Surrogate-model predictions (not simulated directly)

We ran ML-r²SCAN and r²SCAN+rVV10 on LiTlSnTe4 (I-4) and found that its static dielectric constant κ is 14.
When Sr2TiTa2WO12 (P3) is calculated with ML-HSE06, the static dielectric constant κ is 17.
When Sr5MgZr4IrO16 (P2/c) is calculated with ML-r²SCAN and HSE06, the static dielectric constant κ is 28.
We ran ML-r2SCAN on O₃SeSr (P2₁/m, no. 11) and found that its static dielectric constant κ is 10.
When BaCa2O3 (P-3m1) is calculated with ML-r²SCAN+U, with HSE06's ε∞, the static dielectric constant κ is 22.
When Mg5SeS4 (R3m) is calculated with ML-r²SCAN and r²SCAN+rVV10, the static dielectric constant κ is 6.3.
When As₅Ga₃MgSi₅ (Pm, no. 6) is calculated with ML-r²SCANh, the static dielectric constant κ is 12.
We ran ML-r2SCAN on Ba₄BeN₆Sn₂ (Fddd, no. 70) and found that its static dielectric constant κ is 27.
We ran ML-r²SCANh on MoO₆Y₂ (P321, no. 150) and found that its static dielectric constant κ is 25.
We ran ML-r²SCAN+U+rVV10 and HSE06 on Br₃FeNa (Pnma, no. 62) and found that its static dielectric constant κ is 8.
We ran ML-r²SCAN and r²SCAN+rVV10 on CsSr2SnS4Cl (I4/mcm) and found that its static dielectric constant κ is 10.
We ran ML-r²SCAN+rVV10 and HSE06 on Cs₆K₄Mn₅S₆Se₄ (Ibam, no. 72) and found that its static dielectric constant κ is 8.
When InSr3Sb2O (Cm) is calculated with ML-r²SCAN and r²SCAN+rVV10, the static dielectric constant κ is 17.
When CuKPtS₃ (P-31m, no. 162) is calculated with ML-r²SCAN and HSE06, the static dielectric constant κ is 11.
We ran ML-r2SCAN on BiK₄Na₂Sb (P-1, no. 2) and found that its static dielectric constant κ is 13.
When LiPtAlF6 (P-31c) is calculated with ML-r²SCAN and HSE06, the static dielectric constant κ is 5.6.
When Hf₂O₆Zr (C2/m, no. 12) is calculated with ML-r²SCANh, the static dielectric constant κ is 16.
When H₂₆PbC₁₆S₂Br₄O₁₀ (R3, no. 146) is calculated with ML-r²SCAN and r²SCAN+rVV10, the static dielectric constant κ is 5.6.
We ran ML-r²SCAN and r²SCAN+rVV10 on C4H2CoN2O5S (P21) and found that its static dielectric constant κ is 5.1.
We ran ML-r2SCAN on marcasite-type OsSb₂ and found that its static dielectric constant κ is 32.
We ran ML-r²SCAN+U and HSE06 on MoO₆Sr₂U (P2₁/c, no. 14) and found that its static dielectric constant κ is 17.
We ran ML-PBEsol+U on Ba₃BiFeO₁₂Ti₃ (R3m, no. 160) and found that its static dielectric constant κ is 60.
When HfO₉V₃ (Cc, no. 9) is calculated with ML-r²SCAN+U and HSE06, the static dielectric constant κ is 14.
When MnO₆SnTi (P1, no. 1) is calculated with ML-r²SCAN+U and HSE06, the static dielectric constant κ is 23.
When CoGeLi₂O₄ (Pc, no. 7) is calculated with ML-r²SCAN and HSE06, the static dielectric constant κ is 6.2.
When BaCa₄O₁₂Sr₃Zn₄ (I4/mmm, no. 139) is calculated with ML-r2SCAN, the static dielectric constant κ is 20.
When Cu₃Ge₄K₃Na₂O₁₂ (C2/m, no. 12) is calculated with ML-r²SCAN+U, the static dielectric constant κ is 8.
We ran ML-r²SCAN+U+rVV10 and HSE06 on BrCoO₂Sr (Cmcm, no. 63) and found that its static dielectric constant κ is 8.
When AgInMo₂O₈ (P-3m1, no. 164) is calculated with ML-r2SCAN, the static dielectric constant κ is 8.
We ran ML-r²SCAN and PBEsol+U on BiLa₃O₆ (P2₁/c, no. 14) and found that its static dielectric constant κ is 37.
We ran ML-r²SCANh on YZnO2 (P63/mmc) and found that its static dielectric constant κ is 12.
We ran ML-r²SCANh on Al₂N₄TiZn (Pmn2₁, no. 31) and found that its static dielectric constant κ is 11.